Surrogate-model predictions

- c-silicon, Cl_{Si}-Mn_{i}: ML-predicted HSE06 (remark: shallow levels aren't counted) transition level ε(+/2+) measured from the VBM 0.38 eV
- 4H-silicon carbide, Pt_{Si}-Ti_{Si}: ML-estimated HSE06 (remark: shallow levels aren't counted) transition level ε(0/+) measured from the VBM 0.32 eV